# ML estimates for real and hypothetical materials (not calculations)

crystal, space group, case, functional, remark, result
Zn3BCNBr2, Pnma, -, ML-r²SCAN, -, mh* 1.13 m_0
cubic Al₈P₇Sb, "F4̄3m, no. 216", "migration of the Al vacancy, ion charge: 3, path: the easiest", ML-r2SCAN on a learned potential's paths, -, activation energy for migration 1.80 eV
Ga8As7P, F-43m, S on P's site, ML-r2SCAN with HSE06 band edges, further charges may be stable, (0/+1) charge transition level above the VBM 1.46 eV
tetragonal Hf₄MoNi₂Y, "P4/mmm, no. 123", -, ML-r²SCAN, -, ΔEf -0.16 eV atom⁻¹
trigonal Al₂C₂Ca, "P3̄m1, no. 164", -, ML-HSEsol, -, ΔEf -0.32 eV atom⁻¹
tetragonal lanthanum tungsten nitride (LaWN₃), "P4mm, no. 99", -, ML-HSE, -, estimated bandgap energy 0.50 eV
cubic Mg₆O₈Pb, "Fm3̄m, no. 225", "Mg and Pb on each other's sites, charge: 0", ML-r²SCAN, -, energy cost of swapping two nearby atoms 1.05 eV
orthorhombic calcium manganite (CaMnO₃), "C222₁, no. 20", "(110) facet, from the bulk band edges", ML-HSE, -, ionization potential 6.44 eV
amorphous Si43Al28Pb23Ge6 oxide, -, -, ML-r2SCAN+rVV10, a learned potential made the glass, formation energy per atom -2.68 eV atom⁻¹
Y3O4F, C2/m, (001) surface, ML-r²SCAN, -, ionization potential 6.33 eV
monoclinic C₅H₅BO₄, "P2₁/c, no. 14", "H and C on each other's sites, charge: 0", ML-r²SCAN, -, energy cost of swapping two nearby atoms 0.92 eV
Fm-3m NaCl(100) on Fd-3m La2Zr2O7(110), -, -, ML-r2SCAN+rVV10 with HSE06 band edges, -, VBO (NaCl relative to La₂Zr₂O₇) -0.70 eV
amorphous Ta₀.₈₆Cu₀.₁₁Ti₀.₀₃, -, -, ML-r²SCAN, a learned potential made the glass, formation energy per atom 0.19 eV atom⁻¹
orthorhombic HK₂MnO₉V₃, "Cmcm, no. 63", -, ML-HSE06+D3, -, ΔEf -2.29 eV atom⁻¹
InₓGa₁₋ₓP (x = 0.5)/InₓAl₁₋ₓP (x = 0.5625) grown on In₀.₆₂₅Al₀.₃₇₅As(001), -, -, ML-HSE06 + spin-orbit coupling, this method failed a lab check, VBO (In₀.₅Ga₀.₅P relative to In₀.₅₆₂₅Al₀.₄₃₇₅P) 0.26 eV
amorphous Y₀.₈₁Zr₀.₁₂B₀.₀₇O₁.₅₆, -, -, ML-r2SCAN+rVV10, a learned potential made the glass, mass per unit volume 5.06 g/cm^3